Neural-network predictions for real and hypothetical materials

Crystal, Symmetry, Method, Bulk modulus [GPa]
monoclinic Rh4Sr3Ge2, C2/m, ML-r2SCAN meta-GGA, 75
Ge3B22C4, Cm, ML-r2SCAN meta-GGA, 205